ZnSr3Sb2As6 [P1] by ML-r²SCAN+rVV10 -> compression modulus 39.9 GPa
lead(001)/Sr-terminated strontium hafnate (010) interface by ML-r²SCAN+rVV10 (remark: this method failed a lab check) -> reversible work per unit area to separate the interface into two free surfaces 0.49 J/m^2
Sc2CuO(10-12) slab [P63/mmc] by ML-DFT-r2SCAN -> surface energy per unit area 1.27 J/m^2
Sr2In7Si [P-4m2] by ML-DFT-r2SCAN -> predicted band gap Eg 0.00 eV
ScPt3 on gallium nitride (10-10) by ML-r²SCAN with HSE06 band edges (remark: this method failed a lab check) -> φBn 1.04 eV
TlAgNpS3(11-2) slab [P1], from the bulk band edges by ML-DFT-HSE06 -> ionization potential 5.75 eV
Bi2CoO4 [Fd-3m] by ML-DFT-r2SCAN -> effective mass of a hole (m*h) 3.23 m0
LiBa2ZnCoN3(010) slab [Cc] by ML-DFT-r2SCAN -> surface energy per unit area 0.66 J/m^2
NbGe2 on SiGe(001) by ML-DFT-r2SCAN -> interfacial energy per unit area (γ_int) 1.24 J/m^2
Ca5Au2Cd [I4/mcm] by ML-DFT-r2SCAN -> bulk resistivity at room temperature 34.8 uOhm cm
scandium(0001)/corundum-type alumina(0001) interface by ML-r²SCAN+rVV10 (remark: this method failed a lab check) -> reversible work per unit area to separate the interface into two free surfaces 2.04 J/m^2
orthorhombic dinickel germanide (001) on cubic YAG(110) by ML-r²SCAN+rVV10 with HSE06 band edges (remark: this method failed a lab check) -> φBn 2.53 eV